Predictions of a model fitted to DFT for materials that may not exist (not simulated directly):

ML-r²SCAN shifted to the HSE06 gap run on ZrPtPb intermetallic in F-43m finished: static refractive index n(0) = 4.11
ML-r²SCAN shifted to the HSE06 gap run on ZnAlTaO5 in C2/c finished: static refractive index n(0) = 1.90
ML-r²SCAN shifted to the HSE06 gap run on barium europium iridium oxide Ba3EuIrO6 in R-3c finished: static refractive index n(0) = 2.27
ML-r²SCAN shifted to the HSE06 gap run on GdSnO3Cl in C2/m finished: static refractive index n(0) = 1.89
ML-r²SCAN+U+rVV10 shifted to the HSE06 gap run on lead copper chloride Pb2CuCl6 in P21/c finished: static refractive index n(0) = 2.05
ML-r²SCAN+rVV10 shifted to the HSE06 gap run on francium dysprosium yttrium bromide Fr3DyYBr9 in P21/m finished: static refractive index n(0) = 1.81
ML-r²SCAN shifted to the HSE06 gap run on Na4ZnTeO6 in C2 finished: static refractive index n(0) = 1.73
ML-r²SCAN shifted to the HSE06 gap run on Sr3Al2(TeO3)6 in R-3c finished: static refractive index n(0) = 1.94